# A fitted model's guesses (not calculations)

an ML model of a learned potential run on a-Si0.49Ta0.36Y0.15O2.105 finished: density = 4.5 g/cm³
an ML model of a learned potential run on a-As13Sb11Se45Te31 finished: density = 5.1 g/cm³
an ML model of a learned potential run on a-Al0.5Si0.26Y0.24O1.63 finished: density = 3.3 g/cm³
an ML model of a learned potential run on a-Si0.42Al0.34Ca0.24OxNy (N/(N+O) = 0.18) finished: density = 2.9 g/cm³
an ML model of a learned potential run on a-La0.64Si0.36OxNy (N/(N+O) = 0.27) finished: density = 5.3 g/cm³
an ML model of a learned potential run on a-Al0.63Si0.37OxNy (N/(N+O) = 0.34) finished: density = 2.9 g/cm³
an ML model of a learned potential run on a-Si0.7Sc0.18Ta0.12OxNy (N/(N+O) = 0.09) finished: density = 3.2 g/cm³
an ML model of a learned potential run on a-Ge13S35Sb35Si17 finished: density = 3.8 g/cm³
an ML model of a learned potential run on a-Sb6Si30Te64 finished: density = 4.4 g/cm³
an ML model of a learned potential run on a-Si0.61La0.34Ti0.05O1.83 finished: density = 3.8 g/cm³
an ML model of a learned potential run on a-Si0.55Al0.33Y0.12OxNy (N/(N+O) = 0.25) finished: density = 3.0 g/cm³
an ML model of a learned potential run on a-Ga21Ge23Te56 finished: density = 5.2 g/cm³
an ML model of a learned potential run on a-Si0.76Y0.21Ta0.03OxNy (N/(N+O) = 0.37) finished: density = 3.4 g/cm³
an ML model of a learned potential run on amorphous Si10Te74S16 finished: density = 4.9 g/cm³
an ML model of a learned potential run on a-As26Ge11Se55Ta8 finished: density = 4.5 g/cm³
an ML model of a learned potential run on a-Ge6Se50Si17Te27 finished: density = 4.0 g/cm³